Estimated by a model fitted to DFT

We ran ML-predicted r2SCAN+rVV10 on WC(10$\bar{1}$0)/Mo$_{5}$Ge$_{3}$(110) and found that its work per unit area to separate the interface into two free surfaces is 4.33 J m⁻².
When Pm-3m TmTl(111) on P-3m1 MgBe2N2(0001) is calculated with ML-predicted r2SCAN+rVV10 (remark: this method failed a lab check: work of separation), the work per unit area to separate the interface into two free surfaces is 1.15 J m⁻².
We ran ML-predicted r2SCAN+rVV10 on GeS(001)/CaMg$_{2}$As$_{2}$(0001) and found that its work per unit area to separate the interface into two free surfaces is 0.43 J m⁻².
When Mo-terminated Mo$_{2}$B(001) with a Rh(001) overlayer is calculated with ML-predicted r2SCAN+rVV10 (remark: this method has passed no lab check, and failed one on pairs that react), the reversible work per unit area to separate the interface into two free surfaces is 6.13 J m⁻².
When TiNb$_{3}$O$_{6}$(10$\bar{1}$1)/AlP(110) is calculated with ML-predicted r2SCAN+rVV10, the work per unit area to separate the interface into two free surfaces is 1.29 J m⁻².
When Al(111)/cubic CuI(100) is calculated with ML-predicted r2SCAN+rVV10 (remark: this method failed a lab check: work of separation), the work per unit area to separate the interface into two free surfaces is 0.72 J m⁻².
We ran ML-predicted r2SCAN+rVV10 on ZrW$_{2}$(110)/Cr$_{2}$AlC(0001) and found that its work per unit area to separate the interface into two free surfaces is 5.1 J m⁻².
We ran ML-predicted r2SCAN+rVV10 on CoPt(100)/MoC(10$\bar{1}$0) and found that its work per unit area to separate the interface into two free surfaces is 4.33 J m⁻².
When DyH$_{2}$(110)/ScNbO$_{4}$(110) is calculated with ML-predicted r2SCAN+rVV10 (remark: this method failed a lab check: work of separation), the work per unit area to separate the interface into two free surfaces is 2.16 J m⁻².
When NbSb$_{2}$(10$\bar{1}$)/Ru(0001) is calculated with ML-predicted r2SCAN+rVV10, the work per unit area to separate the interface into two free surfaces is 2.55 J m⁻².
When MoGe$_{2}$(001)/NaCl(110) is calculated with ML-predicted r2SCAN+rVV10 (remark: this method failed a lab check: work of separation), the work per unit area to separate the interface into two free surfaces is 0.54 J m⁻².
When Ta$_{3}$AlC$_{2}$(0001)/ScS(100) is calculated with ML-predicted r2SCAN+rVV10, the work per unit area to separate the interface into two free surfaces is 2.34 J m⁻².
We ran ML-predicted r2SCAN+rVV10 on Pm-3n Nb3Sn(100) on Fm-3m ZrN(100) and found that its work per unit area to separate the interface into two free surfaces is 2.73 J m⁻².
We ran ML-predicted r2SCAN+rVV10 on Ag(001) on La2SiO5(100) (X1 oxyorthosilicate structure) (remark: this method failed a lab check: a work of adhesion's change between two substrates) and found that its reversible work per unit area to separate the interface into two free surfaces is 0.76 J m⁻².
When LiPb(10$\bar{1}$1)/Sc$_{2}$O$_{2}$S(0001) is calculated with ML-predicted r2SCAN+rVV10 (remark: this method failed a lab check: work of separation), the work per unit area to separate the interface into two free surfaces is 0.84 J m⁻².
When Fm-3m ScSe(100) on Fm-3m Co2MnAl(110) is calculated with ML-predicted r2SCAN+rVV10, the work per unit area to separate the interface into two free surfaces is 2.07 J m⁻².
We ran ML-predicted r2SCAN+rVV10 on Pm-3m TiTc(111) on P63/mmc BaAgP(0001) (remark: this method failed a lab check: work of separation) and found that its work per unit area to separate the interface into two free surfaces is 1.84 J m⁻².
We ran ML-predicted r2SCAN+rVV10 on V$_{3}$Si(100)/HoHg(100) and found that its work per unit area to separate the interface into two free surfaces is 3.14 J m⁻².
When Pt$_{3}$Ge(101)/VIr$_{3}$(111) is calculated with ML-predicted r2SCAN+rVV10, the work per unit area to separate the interface into two free surfaces is 4.37 J m⁻².
We ran ML-predicted r2SCAN+rVV10 on Cmcm ZrSi(001) on Fd-3m C(100) (remark: this method failed a lab check: work of separation) and found that its work per unit area to separate the interface into two free surfaces is 5.27 J m⁻².
When P2/c ScNbO4(010) on Ia-3 In2O3(110) is calculated with ML-predicted r2SCAN+rVV10, the work per unit area to separate the interface into two free surfaces is 1.3 J m⁻².
When Cmcm NiB(111) on P-3m1 PtSe2(0001) is calculated with ML-predicted r2SCAN+rVV10, the work per unit area to separate the interface into two free surfaces is 0.73 J m⁻².
We ran ML-predicted r2SCAN+rVV10 on Ir$_{3}$Si(110)/Co$_{2}$FeSi(110) and found that its work per unit area to separate the interface into two free surfaces is 5.14 J m⁻².
When Ge$_{2}$ON$_{2}$(110)/YScO$_{3}$(110) is calculated with ML-predicted r2SCAN+rVV10, the work per unit area to separate the interface into two free surfaces is 2.19 J m⁻².
We ran ML-predicted r2SCAN+rVV10 on C2/m NbAs2(20-1) on Pnnm RuSb2(101) (remark: this method failed a lab check: work of separation) and found that its work per unit area to separate the interface into two free surfaces is 1.82 J m⁻².
We ran ML-predicted r2SCAN+rVV10 on ScAl$_{3}$(110)/BaMoO$_{3}$(100) and found that its work per unit area to separate the interface into two free surfaces is 2.5 J m⁻².
When RbHoS$_{2}$(10$\bar{1}$4)/Th$_{2}$N$_{2}$Te(103) is calculated with ML-predicted r2SCAN+rVV10, the work per unit area to separate the interface into two free surfaces is 1.04 J m⁻².
We ran ML-predicted r2SCAN+rVV10 on Au(111)/Nb$_{3}$Ge(110) and found that its work per unit area to separate the interface into two free surfaces is 3.9 J m⁻².
When LaPb$_{3}$(111)/NbAs$_{2}$(10$\bar{1}$) is calculated with ML-predicted r2SCAN+rVV10, the work per unit area to separate the interface into two free surfaces is 1.23 J m⁻².
When Pm-3m Pd3Sn(100) on I41/amd Mo2N(101) is calculated with ML-predicted r2SCAN+rVV10, the work per unit area to separate the interface into two free surfaces is 4.23 J m⁻².
We ran ML-predicted r2SCAN+rVV10 on Mo$_{3}$Ge(100)/Hf$_{3}$Te$_{2}$(001) and found that its work per unit area to separate the interface into two free surfaces is 1.3 J m⁻².
We ran ML-predicted r2SCAN+rVV10 on BaGeF$_{6}$(01$\bar{1}$2)/cubic C(100) and found that its work per unit area to separate the interface into two free surfaces is 0.74 J m⁻².